Estimates, from a fitted model

# ML-estimated modulus of rigidity [GPa]; ML-estimated bulk modulus K [GPa]; ML-estimated melting temperature T_m [K]
Nb₂Hf₃ is 26 110 2002
Nd₃Sm₂Pt₂P₂ is 35 90 1824
Ni₄Sb₁.₀₃Sn₁₀.₉₇ is 39 90 938
ScSiSe₃ is 21 38 1380
BaCS3 is 12 26 1001
Mn₁₆N₅ is 90 150 1526
Pr2SrGa2O7 is 80 150 1838
Nb₀.₉Tm₀.₁O₀.₉₄ is 120 230 2139
HfN₀.₇₉₂As₀.₀₀₈ is 140 240 2937
Ti₀.₇₅Nb₂.₂₅Al₁.₁C₁.₈ is 130 190 2468